Approximate values from a learned model for materials that may not exist (not calculations)

Formula & Symmetry & Functional & Remark & Result \\
\hline
CaMg$_2$Sc$_{45}$C$_{24}$ & P$\bar{6}$2m & ML-r2SCAN & - & bulk modulus 90 GPa \\
crystalline NbTaN2 on amorphous SiO2 & - & ML-r2SCAN & a learned potential made the glass; this method failed a lab check & effective work function 4.7 eV \\
Fr$_3$KTe$_2$O$_8$ & P$\bar{3}$m1 & ML-r2SCAN & - & hole mass 10 m_e \\
ZnBSbTe & R3m & ML-r2SCAN & - & mean lattice thermal conductivity with one isotope of each element at 300 K by the Boltzmann equation in r2SCAN 25 W/(m K) \\
Pt$_3$Sn(111) contact to monolayer MoSi$_2$N$_4$ & - & ML-r2SCAN+rVV10 & - & unrelaxed work of separation 0.5 J/m² \\
Nb$_2$In$_3$Bi$_3$O$_{14}$ & P4/nmm & ML-r2SCAN & - & electronic permittivity by r2SCAN 5.8 \\
amorphous Si67Ta22Al11 oxynitride with 30% N & - & ML-r2SCAN & a learned potential made the glass & formation energy -2.3 eV/atom \\
Fm-3m CaS(100) on Cmcm La3TaO7(001) & - & ML-r2SCAN+rVV10 & this method failed a lab check & work of separation 1.0 J/m² \\